The following values are all machine-learning estimates of the named functional's results, rather than calculations or measurements. Some random noise has been added.

The estimated r2SCAN segregation energy (negative when the best interface site is more stable than a site inside the semiconductor) for an interstitial Ni atom at the buried interface of Mo3Ge-covered Ge(110) (remark: an idealized interface) is -2.0 eV.
Next is N at an interstitial site at the interface of ScNiGa2 on Si(001) (remark: an idealized interface), where estimated r2SCAN puts the interfacial segregation energy (energy at the preferred interface site, taking the semiconductor interior as zero) at -2.09 eV.
If estimated r2SCAN is used for Cu at an interstitial site at the YRh5/Si(110) interface (remark: an idealized interface), the resulting dopant segregation energy (best interface site relative to the semiconductor interior, negative if the interface is preferred) is -0.8 eV.
Checked the estimated r2SCAN energy of segregation (dopant at the optimal interface site minus dopant in the semiconductor) for the amorphous Hf0.7Al0.3O1.59N0.18/SiGe(001) heterointerface hosting Te at a site normally held by Si (remark: an idealized interface; a learned potential made the glass) and got -1.1 eV.
Here the segregation energy (minimum dopant energy over interface sites minus its energy within the semiconductor) for the Ta_i defect located at the Si(001)/HfN boundary (remark: an idealized interface) is given by estimated r2SCAN as -2.3 eV.
At the estimated r2SCAN level, the dopant segregation energy for the Pd2Si/Ge(111) interface with interstitial Hf (remark: an idealized interface) is -3.3 eV.
The estimated r2SCAN number for the segregation energy of one Pt atom in an interstitial position at the interface that Si(001) forms with GdSi2 (ThSi2 type) (remark: an idealized interface) is -3.42 eV.
For the bulk-to-interface segregation energy for one Sn atom in place of a host Ge atom placed at the MoSi2-on-Ge(111) interface (remark: an idealized interface), the estimated r2SCAN value is -0.09 eV.
If you need the dopant segregation energy (positive if the dopant prefers the semiconductor interior to every interface site) for a single Pt interstitial in the interfacial region of Au/SiGe(001) (remark: an idealized interface), estimated r2SCAN gives about -1.2 eV.
In estimated r2SCAN, the best-site segregation energy associated with an extra Na atom between lattice sites at the interface of SiGe(110) with an overlayer of Zr2Si (remark: an idealized interface) is about -1.10 eV.
Modelling interstitial Ru located at the Ge(001)/Yb3Si5 (AlB2 type with ordered vacancies) boundary (remark: an idealized interface) with estimated r2SCAN, one finds that the dopant segregation energy (best interface site relative to the semiconductor interior, negative if the interface is preferred) is about -3.2 eV.
The estimated r2SCAN functional places the interface segregation energy for Se on a host lattice site where Au5Sn meets SiGe(110) (remark: an idealized interface) at about -2.2 eV.
Estimated r2SCAN predicts the best-site segregation energy for WSi2 on SiGe(110) with one S atom in place of a host Si atom at the interface (remark: an idealized interface) to be -2.2 eV.
The value we adopt for the estimated r2SCAN energy of segregation (dopant at the optimal interface site minus dopant in the semiconductor) of a single Li interstitial located at the SiGe(001)/Pd (fcc) boundary (remark: an idealized interface) is -0.7 eV.
For the Ag_i defect at the interface between amorphous Lu0.8Ti0.2O1.6 and Si(001) (remark: an idealized interface; a learned potential made the glass), the segregation energy (final minus initial energy as the dopant leaves the semiconductor interior for the best interface site) at the estimated r2SCAN level of theory is -0.9 eV.
The predicted segregation energy (final minus initial energy as the dopant leaves the semiconductor interior for the best interface site) for substitutional Bi at the interface of Si(111) with an overlayer of Fe3Si (remark: an idealized interface), using estimated r2SCAN, is about -0.6 eV.
Using estimated r2SCAN, we find that the dopant segregation energy for amorphous Y0.8Al0.2O1.5 on Si(001) with one Ru atom in an interstitial position at the interface (remark: an idealized interface; a learned potential made the glass) is -0.04 eV.
In the estimated r2SCAN description of the amorphous Y2Zr2O7/Si3Ge(001) interface with the Ga-on-Si substitution (remark: an idealized interface; a learned potential made the glass), the best-site segregation energy (interface minus semiconductor interior) is -0.4 eV.
